About these data: all values are estimated by a machine-learned model of the named method and are neither calculated nor measured. Some random noise has been added.

System: a Ca–Re defect pair (CaGa–ReGa) in monoclinic Ga2O3; functional: ML-hybrid DFT (HSE06); binding energy of the complex (isolated defects minus complex) for neutral defects: 1.5 eV.
The ML-hybrid DFT (HSE06) number for the complex binding energy (> 0 is attractive) for neutral defects of Sn on Ga's site next to interstitial Co in wurtzite GaN (P63mc) is 0.85 eV.
Note on an interface between Ti5Si3 and Ge(110) containing Sb on a host lattice site (remark: an idealized interface): interface segregation energy with ML-DFT (r2SCAN) is about -1.20 eV.
The binding energy Eb (positive = bound) for neutral defects obtained with ML-hybrid DFT (HSE06) for a S_O-Br_O pair in ordered Hf0.5Zr0.5O2 (Pc, an ordered alloy) is -0.5 eV.
For the copper–rhenium complex (Cu_{Si}–Re_{Si}) in quartz (SiO2) (P3_221), ML-hybrid DFT (HSE06) gives the E_b (energy cost of separating the pair) for neutral pair from neutral constituents as 4.0 eV.
ML-DFT (r2SCAN) puts the solute segregation energy (energy with the dopant at its preferred interface site less that with it in the semiconductor) for interstitial O at the boundary between Si(110) and a film of Ru (remark: an idealized interface) at -0.74 eV.
